Approximate values from a learned model for materials that may not exist (not calculations).

ML-HSE predicts that S_O in Pb2B5O9Br (Pnn2) (remark: further charges may be stable) has a (0/1-) CTL above the VBM of 4.31 eV. ML-r²SCAN+rVV10 with HSE06 band edges gives P_Se in Cd2ZnSe3 (Imm2) (remark: further charges may be stable) a (0/1-) CTL above the VBM of 0.45 eV. ML-HSE gives Se on I's site in DyBi2O4I (P4/mmm) (remark: further charges may be stable; 4f levels left out) a (0/1-) CTL above the VBM of 0.85 eV. ML-HSE gives C_Sb in ordered Ga0.75Al0.25Sb (P-43m) (remark: further charges may be stable) a (0/1-) CTL above the VBM of 0.03 eV.